| formula | space group | system | theory | remark | result |
|---|---|---|---|---|---|
| non-crystalline Co$_{38}$Fe$_{28}$Zr$_{18}$B$_{16}$ (at.%) | - | - | ML-r²SCAN | a learned potential made the glass | E$_{form}$ -0.09 eV atom⁻¹ |
| monoclinic NaSb | P2$_{1}$/c | (100) surface | ML-r2SCAN+rVV10 | - | specific surface energy 0.32 J m-2 |
| tetragonal BaOs$_{2}$P$_{2}$ | I4/mmm | - | ML-r²SCAN | - | predicted bandgap 0.00 eV |
| cubic Mg$_{6}$Cu$_{16}$Zr$_{7}$ | Fm$\bar{3}$m | (111) surface | ML-r²SCAN | - | specific surface energy 1.61 J m-2 |
| Rh(001) on top of Y$_{2}$SiO$_{5}$($\bar{1}$11) (X2 oxyorthosilicate type) | - | - | ML-r2SCAN+rVV10 with HSE06 band edges | - | n-SBH 3.35 eV |
| triclinic CuGa$_{2}$AsS$_{2}$ | P$\bar{1}$ | (23$\bar{1}$) surface | ML-r2SCAN+rVV10 | - | specific surface energy 0.66 J m-2 |
| cubic ordered Zn$_{0.75}$Cd$_{0.25}$S | P$\bar{4}$3m | Zn antisite on the S site (ZnS) | ML-HSE06 | further charges may be stable | trap level E$_{t}$ − E$_{v}$ (0/-) 2.74 eV |
| Al0.75Ga0.25As/Al0.25Ga0.75As on GaAs(110) | - | - | ML-HSE06 + spin-orbit coupling | this method failed a lab check | CBO (Al$_{0.25}$Ga$_{0.75}$As relative to Al$_{0.75}$Ga$_{0.25}$As) -0.04 eV |
| monoclinic MnSi$_{2}$B$_{2}$W | C2/m | Si_W + W_Si antisite pair, charge: 0 | ML-r²SCAN | - | formation energy of a close antisite pair 2.85 eV |
| In(101) on MoSi-ended Mo5Si3(110) (W5Si3 structure) | - | - | ML-r2SCAN+rVV10 | this method failed a lab check | separation work 2.37 J m-2 |
| orthorhombic La$_{3}$Pd$_{3}$In$_{2}$Sn | Amm2 | - | ML-r²SCAN | - | plasma frequency 2.98 eV |
| amorphous In76Zn12Ga7Ir5 oxide | - | - | ML-r²SCAN | a learned potential made the glass | static dielectric constant ε$_{0}$ 16.0 |
| amorphous Ag7Sb11Te82 | - | - | ML-r2SCAN+rVV10 | a learned potential made the glass | E$_{form}$ 0.09 eV atom⁻¹ |
| orthorhombic BaGeSe$_{2}$ | Pmc2$_{1}$ | substitutional I on the Se site (ISe), in the growth environment that most promotes this defect | ML-r2SCAN+rVV10 with HSE06 band edges | further charges may be stable | energy of defect formation with the Fermi level at the gap centre 0.98 eV |
| hexagonal LaNiZn$_{4}$ | P$\bar{6}$m2 | - | ML-r²SCAN | - | plasma frequency 4.36 eV |
| orthorhombic CaGa$_{2}$O$_{4}$ (monocalcium gallate) | Pbcm | (010) surface, from the bulk band edges | ML-r²SCAN | - | VBM depth below vacuum 6.28 eV |
| CuPd(110) on top of TiAl-ended Ti$_{3}$AlN(111) (antiperovskite type) | - | - | ML-r2SCAN+rVV10 | this method failed a lab check | separation work 4.69 J m-2 |
| Na2SiO3 | P21 | - | ML-r²SCAN | - | formation enthalpy -2.54 eV atom⁻¹ |
| orthorhombic Li$_{6}$SbN | Cmme | temperature: 300 | ML-r²SCAN | - | Tr(κ$_{L}$)/3 of the isotopically pure material at room temperature (BTE, r2SCAN functional) 2.86 W m-1 K-1 |
| Pt$_{3}$Sn(111) on top of Sc$_{2}$O$_{3}$(110) (bixbyite type) | - | - | ML-r2SCAN+rVV10 | this method failed a lab check | separation work 1.19 J m-2 |
| monoclinic Al$_{3}$BN$_{4}$ | Cm | 300 K | ML-r²SCAN | - | lattice thermal conductivity without isotope scattering 68 W m-1 K-1 |
| orthorhombic Ga$_{2}$SiSe$_{4}$ | I222 | Se monovacancy (VSe), in the growth environment that most promotes this defect | ML-r2SCAN+rVV10 with HSE06 band edges | further charges may be stable | energy of defect formation with the Fermi level at the gap centre 1.66 eV |
| monolayer BiOI on TiC(100) | - | - | ML-r2SCAN+rVV10 with HSE06 band edges | this method failed a lab check | n-SBH -0.18 eV |
| trigonal Ba$_{6}$La$_{4}$TiSi$_{2}$Pt$_{7}$ | P31m | - | ML-r²SCAN | - | plasma frequency 1.70 eV |